{"formula": "VCoSi–GaN(10-10) interface", "xc": "ML-r²SCAN with HSE06 band edges", "remark": "this method failed a lab check", "electron barrier [eV]": 0.82}
{"formula": "ScGe on Cd2SeTe(001)", "xc": "ML-r²SCAN with HSE06 band edges", "remark": "this method failed a lab check", "electron barrier [eV]": -0.16}
{"formula": "Zr3Si2–diamond(111) interface", "xc": "ML-r²SCAN with HSE06 band edges", "remark": "this method failed a lab check", "electron barrier [eV]": 4.03}
{"formula": "Ir2P–3C-SiC(110) interface", "xc": "ML-r²SCAN with HSE06 band edges", "remark": "this method failed a lab check", "electron barrier [eV]": 0.59}
{"formula": "C49-TiSi2–AlGaN2(10-10) interface", "xc": "ML-r²SCAN with HSE06 band edges", "remark": "this method failed a lab check", "electron barrier [eV]": 1.33}
{"formula": "NbIr on AlN(000-1)", "xc": "ML-r²SCAN with HSE06 band edges", "remark": "this method failed a lab check", "electron barrier [eV]": 2.22}
{"formula": "Au5Sn on β-Ga2O3(-201)", "xc": "ML-r²SCAN with HSE06 band edges", "remark": "this method failed a lab check", "electron barrier [eV]": 0.76}
{"formula": "AuGa–3C-SiC(001) interface", "xc": "ML-r²SCAN with HSE06 band edges", "remark": "this method failed a lab check", "electron barrier [eV]": 0.45}